Estimates from a network trained on simulations for materials that may not exist.

[ML-DFT-r2SCAN] AgNpO2(CO3) (C2/c): bulk modulus = 63 GPa